## TaAmBa2O6 [R-3]
ML-r2SCAN meta-GGA results
electron effective mass m*: 3 m_e

## YBO3 [Cmcm]
ML-r2SCAN meta-GGA results
electron effective mass m*: 1.7 m_e

## InBaLi2Si4O12 [C2]
ML-r2SCAN meta-GGA results
electron effective mass m*: 10 m_e

## NiLaIO6 [P312]
ML-r2SCAN meta-GGA results
electron effective mass m*: 1.0 m_e

## H31C39SNO6 [P21/m]
ML-r2SCAN+rVV10 results
electron effective mass m*: 7 m_e

## C26H30P4O4 [Fdd2]
ML-r2SCAN+rVV10 results
electron effective mass m*: 7 m_e

## DyNaO2 [R-3m]
ML-HSE06 with spin-orbit coupling where it matters, over all directions results
electron effective mass m*: 0.6 m_e

## BaPb2Ti2O7 [R32]
ML-r2SCAN meta-GGA results
electron effective mass m*: 1.4 m_e

## V2Sr2O7 [C2/c]
ML-r2SCAN+U results
electron effective mass m*: 9 m_e

## BiLi3Te3 [R-3]
ML-r2SCAN+rVV10 results
electron effective mass m*: 0.6 m_e

## InNa4Br5 [I4]
ML-r2SCAN+rVV10 results
electron effective mass m*: 0.6 m_e

## CuGaTe3 [P1]
ML-r2SCAN+rVV10 results
electron effective mass m*: 0.5 m_e

## Fr6Li3Mg2MnH18 [I4/mmm]
ML-r2SCAN meta-GGA results
electron effective mass m*: 1.4 m_e

## K4LiSi8Ag3O20 [P21/c]
ML-r2SCAN+rVV10 results
electron effective mass m*: 0.6 m_e

## Ca3N2 [P-3m1]
ML-r2SCAN, without spin-orbit coupling, over all directions results
electron effective mass m*: 0.4 m_e

## Sr3B10O18 [P-42c]
ML-r2SCAN meta-GGA results
electron effective mass m*: 0.7 m_e

## Nd4Al2O9 [P21/c]
ML-r2SCAN meta-GGA results
electron effective mass m*: 0.6 m_e

## Cd6BeNa2Te3S5 [P-1]
ML-HSE06 with spin-orbit coupling where it matters, over all directions results
electron effective mass m*: 0.21 m_e

## ordered Mg2Sc0.5Al0.5TaN4 [Pc]
ML-r2SCAN meta-GGA results
electron effective mass m*: 0.8 m_e

## Sc2PdBaSe4 [Cmcm]
ML-r2SCAN meta-GGA results
electron effective mass m*: 1.0 m_e

## Cu3O6Se [P-1]
ML-r2SCAN meta-GGA results
electron effective mass m*: 4 m_e

## zircon VErO4
ML-r2SCAN meta-GGA results
electron effective mass m*: 1.2 m_e

## CaTa4O11 [P6322]
ML-r2SCAN+rVV10 results
electron effective mass m*: 3 m_e

## Ga2Al9Te3P9 [Cmc21]
ML-r2SCAN meta-GGA results
electron effective mass m*: 0.5 m_e

## Mn2CaF6 [P42/mnm]
ML-r2SCAN+U results
electron effective mass m*: 0.6 m_e

## Ta6Th2O19 [C2]
ML-r2SCAN meta-GGA results
electron effective mass m*: 2.0 m_e

## Na12Sr2As3P15Pd2Au6 [P-1]
ML-r2SCAN meta-GGA results
electron effective mass m*: 0.6 m_e

## ordered Sr0.5Ca0.5OHCl [P3m1]
ML-r2SCAN+rVV10 results
electron effective mass m*: 0.4 m_e

## AlGeF5 [Immm]
ML-r2SCAN meta-GGA results
electron effective mass m*: 0.9 m_e

## RhScFeMnO6 [P3m1]
ML-r2SCAN+U results
electron effective mass m*: 5 m_e

## MgHgSb4Te2Se6 [P321]
ML-r2SCAN+rVV10 results
electron effective mass m*: 0.24 m_e

## In4Al4SbAs7 [C2221]
ML-r2SCAN+rVV10 results
electron effective mass m*: 0.10 m_e